Estimated by a model fitted to DFT

| Formula | Space group | Case | Functional | Pair binding energy for C_Hf⁰ + Cu_i¹⁺ -> (C_Hf-Cu_i)¹⁺ (> 0 is attractive) [eV] |
|---|---|---|---|---|
| monoclinic HfO2 | P21/c | C on Hf's site next to interstitial Cu | ML-HSE06 | 1.63 |